* SnFeNiAgO5 (Cmc2_1): ML-r2SCAN+U shifted to the HSE06 gap estimated energy difference ΔE (absorption onset minus band gap) 0.43 eV
* K3NbF8 (P63mc): ML-r2SCAN shifted to the HSE06 gap estimated energy difference ΔE (absorption onset minus band gap) 0.16 eV
* FrNa4F5 (C2/m): ML-r2SCAN shifted to the HSE06 gap estimated energy difference ΔE (absorption onset minus band gap) 0.20 eV
* Ta2Bi2CuO9 (Cmc2_1): ML-r2SCAN shifted to the HSE06 gap estimated energy difference ΔE (absorption onset minus band gap) 0.21 eV
* BaGeP2 (C2/c): ML-r2SCAN shifted to the HSE06 gap estimated energy difference ΔE (absorption onset minus band gap) 0.46 eV
* MgNb4V2O16 (P-1): ML-r2SCAN shifted to the HSE06 gap estimated energy difference ΔE (absorption onset minus band gap) 0.22 eV
* Tb2CuS2O12H4 (P2_1/c): ML-r2SCAN shifted to the HSE06 gap (remark: 4f levels left out) estimated energy difference ΔE (absorption onset minus band gap) 0.15 eV
* Hf6Ba2O11N2 (Cm): ML-r2SCAN shifted to the HSE06 gap estimated energy difference ΔE (absorption onset minus band gap) 0.23 eV
* H33C35S4NO4 (P1): ML-r2SCAN+rVV10 shifted to the HSE06 gap estimated energy difference ΔE (absorption onset minus band gap) 0.04 eV
* C10H10F2O6 (P-1): ML-r2SCAN shifted to the HSE06 gap+SOC estimated energy difference ΔE (absorption onset minus band gap) 0.07 eV
* Ca2Lu3GaSi2O12 (I41/acd): ML-r2SCAN shifted to the HSE06 gap estimated energy difference ΔE (absorption onset minus band gap) 0.30 eV
* Ba3MgZn2Pd3Se9 (P-1): ML-r2SCAN shifted to the HSE06 gap estimated energy difference ΔE (absorption onset minus band gap) 0.32 eV
* CoAsTe (P2_13): ML-r2SCAN+rVV10 shifted to the HSE06 gap estimated energy difference ΔE (absorption onset minus band gap) 0.33 eV
* ZnAgTlF6 (P4_2nm): ML-r2SCAN shifted to the HSE06 gap estimated energy difference ΔE (absorption onset minus band gap) 0.30 eV
* N9H8O4Cr (P-1): ML-r2SCAN+rVV10 shifted to the HSE06 gap estimated energy difference ΔE (absorption onset minus band gap) 0.08 eV
* Tl3Dy3Te4 (I-43d): ML-r2SCAN shifted to the HSE06 gap (remark: 4f levels left out) estimated energy difference ΔE (absorption onset minus band gap) 0.29 eV